Surrogate-model predictions

Within ML-estimated HSE06, Nb occupying one Hf site next to a single Se atom replacing O in HfO2 (space group Pca21) is found to have a charge-conserving binding energy for Nb_Hf(-1) + Se_O(0) → Nb_Hf–Se_O(-1) of 0.68 eV.